Compound	Symmetry	System	Theory	Remark	Result
amorphous Si79Ni21 oxynitride with 22% N	-	-	ML-r2SCAN	a learned potential made the glass	static dielectric constant 5.75
scandium bismuth oxide (Sc2BiO)	P6_3/mmc	(11-22)-oriented surface	ML-RPBE	-	adsorption energy of O by RPBE -2.31 eV
RbNa2ScCl6	C2	-	ML-r2SCAN+rVV10	-	hole mass 9.3 m_e
europium lanthanum germanide (EuLaGe3)	Cmcm	(101)-oriented surface	ML-r2SCAN	-	work function 3.51 eV
Ba2Cd3SeS4	I-4m2	(1110) surface, from the bulk band edges	ML-r2SCAN+rVV10	-	ionization potential 5.17 eV
amorphous Al23.1La13.3Ca8O41.7N13.9	-	-	ML-r2SCAN with HSE06's shift	a learned potential made the glass; this method failed a lab check	predicted Tauc gap 3.98 eV
tantalum fluoride (Ta2F)	Pbcm	(100)-oriented surface	ML-LDA	-	work function 4.50 eV
1L-WSSe (S side down) on a CoSi2(111) electrode	-	-	ML-r2SCAN+rVV10	-	unrelaxed work of separation 0.38 J/m²
interface of Ga0.6875In0.3125As with GaAs, pseudomorphic on GaAs(110)	-	-	ML-HSE06 with spin–orbit coupling	this method failed a lab check	electron barrier from the first layer into the second 0.23 eV
interface between V and AlN(000-1)	-	-	ML-r2SCAN with HSE06 band edges	this method failed a lab check	electron barrier 1.61 eV
interface of Cd0.75Hg0.25Se with AlSb0.75As0.25, pseudomorphic on InP(001)	-	-	ML-HSE06 with spin–orbit coupling	this method failed a lab check	electron barrier from the first layer into the second 1.29 eV
Na6Al2ZnGeP6	I-4	-	ML-r2SCAN	-	mean electron effective mass 0.63 electron masses
Sr-Ir-Ga compound SrIr6Ga12	R-3m	-	ML-r2SCAN	-	plasma frequency 2.85 eV
molybdenum	Pm-3n	dilute solid solution of chromium	ML-r2SCAN	-	heat of solution from its element 0.35 eV
cobalt chromium silicide (Co2CrSi)	Fm-3m	neutral Cr vacancy (V(Cr)), Cr-rich chemical potentials	ML-r2SCAN	-	formation energy 1.35 eV
P-3m1 MgBe2N2(10-11) on Fm-3m LiBr(100)	-	-	ML-r2SCAN+rVV10	this method failed a lab check	work of separation 0.33 J/m²